Estimates from a network trained on simulations for possibly hypothetical materials:

ML-r2SCAN+rVV10 run on monolayer PdS2 on Tl(10-10) finished: rigid work of separation = 0.47 J/m^2
ML-r2SCAN+rVV10 with HSE06 band edges run on triclinic HfZrO₄(001) [baddeleyite (001)] covered by orthorhombic BaPdS₂(110) finished: VBO (BaPdS₂ relative to HfZrO₄) = 2.83 eV
ML-r2SCAN with HSE06 band edges run on BaCu2GeTe4 (P3121), Ho on Cu's site, in the growth that favours it most (remark: further charges may be stable) finished: formation energy ΔEf with the Fermi level at the center of the bandgap = 2.51 eV
ML-r2SCAN+rVV10 with HSE06 band edges run on C2/m Ni3Sn4(100) on P4/nmm LaSF(001) (remark: this method failed a lab check) finished: Schottky barrier to the conduction band = -0.05 eV